Estimates, from a fitted model

For each compound: ML-estimated conductivity effective mass of electrons [m0]; ML-estimated band gap energy [eV]; ML-estimated static dielectric constant ε(0); ML-estimated Young modulus [GPa]; ML-estimated Hill shear modulus [GPa]
Ba(ScSe<sub>2</sub>)<sub>2</sub>, 0.64, 1.74, 16.8, 78, 31.0
Cd1.15Cr0.255In1.445Sn0.15O4, 0.249, 2.85, 15.2, 138, 52
Pb<sub>0.95</sub>Eu<sub>0.05</sub>Te, 0.065, 0.40, 328, 59, 23.3
Cs<sub>9</sub>In<sub>2</sub>Sb<sub>3</sub>P<sub>2</sub>, 0.51, 0.93, 12.8, 18.3, 7.2
Hg<sub>0.9</sub>Zn<sub>0.1</sub>Cr<sub>2</sub>Se<sub>4</sub>, 0.152, 0.74, 15.3, 68, 26.2
Eu<sub>2</sub>SbTePBr<sub>2</sub>, 0.55, 1.26, 13.5, 39.3, 15.8